Estimated by a model fitted to DFT

compound; theory; remark; work of separation [J/m²]
Pnma Cr3C(011) on P63/mmc LiO(11-20); surrogate r2SCAN+rVV10; this method failed a lab check: work of separation; 5.91
P63/mmc Cd(0001) on Pm-3m VTc(111); surrogate r2SCAN+rVV10; -; 2.61
Ag(001) in contact with ScPO4(100); surrogate r2SCAN+rVV10; this method failed a lab check: a work of adhesion's change between two substrates; 0.59
Pm-3n V3Sn(100) on C2/m NbSb2(001); surrogate r2SCAN+rVV10; -; 3.29
Cmcm TaB(111) on Cmcm HfSi2(001); surrogate r2SCAN+rVV10; -; 3.83
Im-3m Ta(111) on Fm-3m Pd(100); surrogate r2SCAN+rVV10; -; 5.35
Mo(100) [Im-3m] on PdSi(101) [Pnma]; surrogate r2SCAN+rVV10; -; 4.13
Nb2B3(010) [Cmcm] on GaAs(110) [F-43m]; surrogate r2SCAN+rVV10; this method failed a lab check: work of separation; 2.6
V2GaC(0001) [P63/mmc] on GaSb(110) [F-43m]; surrogate r2SCAN+rVV10; this method failed a lab check: work of separation; 2.81
Pt3Sn(111) in contact with NbB(111); surrogate r2SCAN+rVV10; this method has passed no lab check, and failed one on pairs that react; 3.91
Li(110) [Im-3m] on BeSe(111)A [F-43m]; surrogate r2SCAN+rVV10; this method failed a lab check: work of separation; 1.04
CoAl(110) on Ga2O3(010) (β-gallia structure); surrogate r2SCAN+rVV10; this method failed a lab check: a work of adhesion's change between two substrates; 2.61
AuZn(100) [Pm-3m] on YPtSb(110) [F-43m]; surrogate r2SCAN+rVV10; this method failed a lab check: work of separation; 2.14
Ta2AlC(0001) [P63/mmc] on ScB2(10-11) [P6/mmm]; surrogate r2SCAN+rVV10; -; 4.26
Fm-3m YH2(110) on Im-3m Nb(111); surrogate r2SCAN+rVV10; -; 2.22
Zn(0001) in contact with CoSi2(110); surrogate r2SCAN+rVV10; this method has passed no lab check, and failed one on pairs that react; 2.07
ZrRu(100) [Pm-3m] on Dy(10-11) [P63/mmc]; surrogate r2SCAN+rVV10; -; 3.88
YbSi2(11-20) [P6/mmm] on Ti2InN(0001) [P63/mmc]; surrogate r2SCAN+rVV10; -; 3.22
Ti3Al(0001) [P63/mmc] on Ni3Se2(10-11) [R32]; surrogate r2SCAN+rVV10; -; 2.98
Ni3Si(111) [Pm-3m] on CaMg2Sb2(0001) [P-3m1]; surrogate r2SCAN+rVV10; this method failed a lab check: work of separation; 1.81
Ni5Ge3(100) [C2] on HfMo2(111) [Fd-3m]; surrogate r2SCAN+rVV10; -; 4.79
P63/mmc Tb(0001) on P-62m Pd2Si(0001); surrogate r2SCAN+rVV10; -; 3.78
Th(100) [Fm-3m] on VTc(110) [Pm-3m]; surrogate r2SCAN+rVV10; -; 3.56
Hf2Si(211) [I4/mcm] on NiB(010) [Cmcm]; surrogate r2SCAN+rVV10; -; 3.76